Predictions of a model fitted to DFT:

the TiRe/AlGaN<sub>2</sub>(10-10) metal-semiconductor junction was studied in ML-r²SCAN with HSE06 band edges (remark: this method failed a lab check), where its electron barrier equals 1.46 eV.